| Compound | Symmetry | Theory | Remark | Highest-frequency Γ mode without LO–TO splitting [1/cm] |
|---|---|---|---|---|
| Sn$_4$MnF$_{10}$ | I4/m | ML-r²SCAN+U | without LO-TO splitting | 426 |